Machine-learning estimates, not calculations

Crystal, Space group, Case, Method, Remark, Result
wurtzite AlN, -, Fe on Al's site next to Ga on Al's site, surrogate HSE06, -, fixed-charge binding energy (q = +1) 0 eV
quartz-type GeO2, -, complex of As in place of one O atom and S on the O site, estimated HSE06, shallow levels aren't counted, ε(+4/+3) referenced to the valence band edge 0.2 eV
4H-SiC, P63mc, F in place of one C atom next to S substituting for C, ML-predicted HSE06, shallow levels aren't counted, 0/-1 ionization level above the VBM 3.08 eV
zinc-blende CdTe, F-43m, "Br on Te's site next to interstitial vanadium (V, which isn't a vacancy)", estimated DFT-HSE06, shallow levels aren't counted, ε(+/0) − Ev 1.37 eV
beta-Si3N4, -, Ge on Si's site next to S on N's site, surrogate HSE06, -, binding energy (positive if they attract) (Fermi level at the valence band's top) 0.13 eV
monoclinic HfO2, -, P_Hf-Cu_i pair, ML-estimated HSE06, shallow levels aren't counted, ε(0/-2) − E_V 4.61 eV
alpha-quartz SiO2, P3221, Si vacancy and the Mg-on-Si substitution side by side, ML-estimated HSE06, -, binding energy of the neutral pair 3.58 eV
zircon-type HfSiO4, -, Cu_Si-La_Si pair, estimated HSE06, shallow levels aren't counted, transition level above valence band (+2/+1) 0.32 eV